A fitted model's guesses for possibly hypothetical materials (not calculations).

- Cu(001) on TiSi2(001) (C49 structure): ML-r²SCAN+rVV10 (remark: this method failed a lab check) work of separation 3.20 J/m²
- Zr₉W₄Fe (P6₃/mmc): ML-DFT-r2SCAN plasma frequency 1.96 eV
- ZrCoRhZn(210) surface (F4̄3m): ML-DFT-r2SCAN work function 3.91 eV
- MgIrO₃ (Pnma): ML-r²SCAN+U estimated band gap 0.00 eV
- BYF (P4/mmm): ML-DFT-HSE06 estimated band gap 8.89 eV
- PbTiO₃/Pb₀.₅Sr₀.₅HfO₃, (001) orientation, at the in-plane lattice constant of SrSnO₃: an ML model of a dielectric-dependent hybrid + spin-orbit coupling (remark: this method failed a lab check) electron barrier from the first layer into the second 1.61 eV
- SrGe₂P₂ (P4₂mc), substitutional Se impurity at the P site: ML-DFT-HSE06 (remark: further charges may be stable) transition level above valence band (+1/0) 1.16 eV
- TcNi/amorphous HfSiO₄ interface: ML-DFT-r2SCAN (remark: a learned potential made the glass) unrelaxed work of separation 1.20 J/m²
- Rb₂In(H₂P₂O₇)₂·2H₂O(001) surface (P1̄), from the bulk band edges: ML-DFT-HSE06 ionization potential 7.99 eV
- Ag₂Bi₂O₃ (Pm): ML-DFT-r2SCAN resistivity at 300 K 42.1 μΩ cm
- a-HfSiTiOxNy (Hf:Si:Ti = 80:13:7, O:N = 79:21): ML-r²SCAN+rVV10 (remark: a learned potential made the glass) Young's modulus 148 GPa
- Ac6Bi2Te4As3S (R-3m): ML-r²SCAN+rVV10 bulk modulus 48.8 GPa